Estimates from a network trained on simulations for known or invented materials (not first-principles results).

When Dion–Jacobson CsBiNb2O7(120) (from the bulk band edges) is calculated with ML-hybrid DFT (HSE06), the VBM depth below vacuum is 7.56 eV. We ran ML-DD-r2SCANH with spin-orbit coupling on Cd2IrS4 (Fddd) and found that its predicted VBM–CBM gap is 0.77 eV. We ran ML-r2SCAN on a learned potential's paths on migration of the Mg vacancy in Mg3InAs3 (P63/mmc) (ion charge: 2, path: the easiest) and found that its migration energy barrier is 0.64 eV. We ran ML-r2SCAN+U on Mg4Ni2SiO8(001) (I4/mmm) and found that its VBM depth below vacuum is 5.31 eV. We ran ML-DFT (r2SCAN) on ordered CdSe0.5S0.5(11-20) (R3m) and found that its VBM depth below vacuum is 6.07 eV. When the (111) surface of Y5CoRh4 (C2221) is calculated with ML-DFT (r2SCAN), the specific surface energy is 1.47 J m⁻². When C12H10Br2GaP4Au2 (C2/c) is calculated with ML-r2SCAN+rVV10, the shear modulus of elasticity is 6.4 GPa. When LaCuTeS (R-3m) is calculated with ML-r2SCAN+rVV10, the B_0 is 60 GPa. When a film of MgF2 (110) on BaSe (100) is calculated with ML-r2SCAN+rVV10 with HSE06 band edges, the valence-band edge of the film above that of the substrate is -5.64 eV. We ran ML-DFT (r2SCAN) on Sc2SnMn(10-14) (R-3m) and found that its specific surface energy is 1.09 J m⁻². When a Ca interstitial in CaGe(PO4)2 (C2/m) (under the most favorable growth conditions for the defect) is calculated with ML-r2SCAN with HSE06 band edges (remark: further charges may be stable), the formation energy ΔE_f with the Fermi level at the center of the bandgap is 3.27 eV. When SnO (001) on top of LaAsTe (100) is calculated with ML-r2SCAN+rVV10 (remark: this method failed a lab check), the work of separation is 0.43 J m⁻². When the Ca5Si3/O-terminated diamond (100) metal-semiconductor junction is calculated with ML-r2SCAN with HSE06 band edges (remark: this method failed a lab check), the electron Schottky barrier is 3.52 eV. We ran an ML model of a learned potential on amorphous Ge39As34S27 and found that its specific mass is 4.17 g/cc. We ran an ML model of a dielectric-dependent hybrid with spin–orbit coupling on the interface of KSb0.75Ta0.25O3 with YScO3, coherently strained to (001)-oriented BaTiO3 (remark: this method failed a lab check) and found that its valence-band edge of the first layer above that of the second layer is -0.58 eV. We ran ML-r2SCAN+rVV10 on the TiC (100)/single-layer GaTe contact and found that its work of adhesion W_adh for rigid separation is 0.36 J m⁻². We ran ML-r2SCAN on a learned potential's paths on migration of the La vacancy in La2YGa (Cmcm) (path: the easiest) and found that its migration energy barrier is 0.51 eV. We ran ML-r2SCAN on a learned potential's paths on migration of the La vacancy in La5Ge2Te2 (Cmce) (path: the easiest) and found that its migration energy barrier is 1.11 eV. We ran ML-DFT (r2SCAN) on Sc2Rh5Ir (Pbam) and found that its resistivity ρ at 300 K is 19.1 μΩ cm. We ran ML-r2SCAN with hybrid band edges on the interface between amorphous Ta2Zr2O9 and InGaAs2 (remark: a learned potential made the glass; this method failed a lab check) and found that its electron injection barrier is 2.21 eV. We ran ML-r2SCAN+D4 on Ce2Pa2Br (C2/m) and found that its B_0 is 54 GPa. We ran ML-DFT (r2SCAN) on amorphous Sb48Y43Ti9 oxide (remark: a learned potential made the glass) and found that its predicted band gap (tail states included) is 3.15 eV. We ran ML-DFT (r2SCAN) on Gd3Tl2Al3O12 (Ia-3d) and found that its shear modulus of elasticity is 70 GPa. We ran ML-DFT (r2SCAN) on Ta4GaC3 (P63/mmc) and found that its resistivity ρ at 300 K is 34.8 μΩ cm.